Machine-learning estimates, not calculations

Crystal & Symmetry & Case & Method & Result \\
\hline
wurtzite AlN & - & As_N-Cl_i complex & ML-estimated HSE06 & binding energy (positive if they attract) (between neutral defects) 0.39 eV \\
BN & F-43m & C in place of one N atom next to a Cl interstitial & ML-estimated HSE06 & neutral complex dissociation energy 4.88 eV \\
quartz (SiO2) & P3221 & Al substituting for Si next to substitutional Lu on the Si sublattice & ML-estimated HSE06 & association energy for Al_Si(-1) + Lu_Si(-1) → Al_Si–Lu_Si(-2) -1.21 eV \\
monoclinic ZrO2 & P21/c & nearest-neighbor pair of selenium replacing an oxygen atom and a niobium atom occupying a zirconium site & ML-predicted HSE06 & binding energy at E_F = mid-gap 0.27 eV \\